- tetragonal Ni₄N₅ (I4/mmm, No. 139): ML-PBEsol room-temperature resistivity 33.4 μΩ cm
- tetragonal MnFe₅Si₄ (P4/mmm, No. 123): ML-r2SCAN room-temperature resistivity 27.4 μΩ cm
- cubic MgCrZn₄ (F4̄3m, No. 216): ML-PBEsol room-temperature resistivity 29.1 μΩ cm
- trigonal iron diantimonide (P3̄m1, No. 164): ML-r2SCAN room-temperature resistivity 34.8 μΩ cm
- Hf3AlGa2Pd4Pt9 (Pmma): ML-PBEsol room-temperature resistivity 28.4 μΩ cm
- tetragonal CaPd₂Cd (I4/mmm, No. 139): ML-r2SCAN room-temperature resistivity 6.6 μΩ cm
- tetragonal Hf₂Nb₄Al₃C₃ (P4̄m2, No. 115): ML-r2SCAN room-temperature resistivity 40.5 μΩ cm
- hexagonal In₂PtGa (P6₃/mmc, No. 194): ML-r2SCAN room-temperature resistivity 15.7 μΩ cm